Machine-learning estimates, not calculations

With estimated hybrid DFT (HSE06), we obtain for the H_{i}–C_{O} pair in rhombohedral AlLaO3 [R-3c, no. 167] a binding energy of the complex (energy cost of separating the pair) for C_{O} (q = +4) + H_{i} (q = +1) -> (C_{O}-H_{i}) (q = +5) of -0.05 eV.
Calculations on the Be_{i}–Ag_{Ti} pair in rutile TiO2 with estimated hybrid DFT (HSE06) yield a binding energy of the complex (energy cost of separating the pair) for Ag_{Ti} (q = -1) + Be_{i} (q = +2) -> (Ag_{Ti}-Be_{i}) (q = +1) of 0.42 eV.
Calculations on the Zr_{In}–Y_{In} pair in CuAu-I ordered GaInAs2 [P-4m2, no. 115] (alloy with ordered site occupancy) with surrogate hybrid DFT (HSE06) yield a binding energy of the complex (energy cost of separating the pair) for neutral pair from neutral constituents of 0 eV.
With ML-predicted hybrid DFT (HSE06), we obtain for the Va_{In}–Y_{In} pair in ZnGaInO4 [P2/m, no. 10] (alloy with ordered site occupancy) a binding energy of the complex (energy cost of separating the pair) for Fermi level at the conduction band minimum of 0.16 eV.
With ML-estimated hybrid DFT (HSE06), we obtain for Zr on Si's site next to interstitial Fe in α-quartz SiO2 [P3221] a binding energy of the complex (energy cost of separating the pair) for neutral pair from neutral constituents of 0.5 eV.
With surrogate hybrid DFT (HSE06), we obtain for the Be_{i}–S_{C} pair in diamond (C) a binding energy of the complex (energy cost of separating the pair) for S_{C} (q = -1) + Be_{i} (q = 0) -> (S_{C}-Be_{i}) (q = -1) of 2.08 eV.
Calculations on hafnium interstitial migration in β-Si3N4 [P63/m, no. 176] (q = +4) with estimated DFT (r2SCAN) yield a migration barrier of 0.78 eV.
Calculations on the Li_{B}–La_{B} pair in zinc-blende BAs with ML-predicted hybrid DFT (HSE06) yield a binding energy of the complex (energy cost of separating the pair) for La_{B} (q = 0) + Li_{B} (q = 0) -> (La_{B}-Li_{B}) (q = 0) of 0.82 eV.
With ML-hybrid DFT (HSE06), we obtain for Te on O's site next to a vacancy of Hf in monoclinic HfO2 [P21/c] a binding energy of the complex (energy cost of separating the pair) for Te_{O} (q = 0) + Va_{Hf} (q = -4) -> (Te_{O}-Va_{Hf}) (q = -4) of 2.5 eV.
With surrogate hybrid DFT (HSE06), we obtain for the Se_{O}–Cl_{O} pair in ZnO a binding energy of the complex (energy cost of separating the pair) for Cl_{O} (q = +1) + Se_{O} (q = 0) -> (Cl_{O}-Se_{O}) (q = +1) of -0.04 eV.
Calculations on nitrogen interstitial migration in rutile SnO2 [P42/mnm, no. 136] (q = -3) with surrogate DFT (r2SCAN) yield a migration barrier of 1.39 eV.
Calculations on the Fe_{Ga}–C_{O} pair in monoclinic Ga2O3 with estimated hybrid DFT (HSE06) (remark: shallow levels aren't counted) yield an E(1-/2-) - E_VBM of 4.17 eV.
Calculations on the F_{i}–Co_{i} pair in MgO with ML-predicted hybrid DFT (HSE06) (remark: shallow levels aren't counted) yield an E(3+/2+) - E_VBM of 0 eV.
Calculations on the Y_{Ge}–W_{Ge} pair in argutite (GeO2) with surrogate hybrid DFT (HSE06) yield a binding energy of the complex (energy cost of separating the pair) for Fermi level in the middle of the gap of 1.15 eV.
Calculations on vacancy-mediated nickel diffusion on the aluminum sublattice in corundum Al2O3 [R-3c, no. 167] (q = -2) with surrogate DFT (r2SCAN) yield a migration barrier of 2.58 eV.
With ML-estimated hybrid DFT (HSE06), we obtain for the N_{i}–Al_{i} pair in AlAs a binding energy of the complex (energy cost of separating the pair) for neutral pair from neutral constituents of 2.68 eV.